# Values estimated by a neural network for possibly hypothetical materials (not first-principles results)

| Formula | Space group | Case | Theory | Remark | Result |
|---|---|---|---|---|---|
| cubic InB₃P₄ | P4̄3m, no. 215 | interstitial indium diffusion, ion charge: 3, path: the easiest | ML-HSE06 on a learned potential's paths | - | migration barrier E_m 0.85 eV |
| Zn2GaTaN4 | Pbca | O on N's site | an ML model of the study of a defect (r2SCAN, against HSE06's band edges) | further charges may be stable | formation energy of the defect with the Fermi level at mid-gap, under growth conditions that favour it 0.39 eV |
| Os(0001) on top of Li₂SiO₃(100) (lithium metasilicate structure) | - | - | ML-r2SCAN+rVV10 with HSE06 band edges | - | barrier height Φ_Bn 3.75 eV |
| MnNi24Mo3Ir8 | C2/m | - | ML-DFT (r2SCAN) | - | electrical resistivity at 300 K 43.5 μΩ cm |
| hexagonal ThRhP | P6̄2m, no. 189 | neutral phosphorus vacancy, P-rich regime | ML-DFT (r2SCAN) | - | energy of formation 2.98 eV |
| amorphous silicon barium germanium lanthanum oxynitride (Si₀.₆₈Ba₀.₁₆Ge₀.₀₈La₀.₀₈O₀.₆₀₂N₀.₇₉₈) | - | - | ML-r2SCAN+rVV10 | a learned potential made the glass | mass density ρ_m 3.88 g/cm^3 |
| TiGeSe | P4/nmm | - | ML-DFT (r2SCAN) | - | bulk elastic modulus 105 GPa |
| rhombohedral FeBi₇Se₅(011̄2) slab | R3̄m, no. 166 | - | ML-rev-vdW-DF2 | - | work function Φ 4.23 eV |
| amorphous Ge21Sb14Si65 | - | - | ML-r2SCAN+rVV10 | a learned potential made the glass | ΔE_f 0.22 eV/atom |
| a-Nb₀.₅₃Bi₀.₃₁La₀.₁₆O₂.₀₃ | - | - | ML-r2SCAN+rVV10 | a learned potential made the glass | ΔE_f -2.65 eV/atom |
| tetragonal Ca₂MgIr₂ | P4/mbm, no. 127 | neutral calcium vacancy, Ca-rich regime | ML-DFT (r2SCAN) | - | energy of formation 2.70 eV |
| monoclinic Rb₃GdI₆ | C2, no. 5 | - | ML-DFT (r2SCAN) | - | r2SCAN high-frequency relative permittivity 2.99 |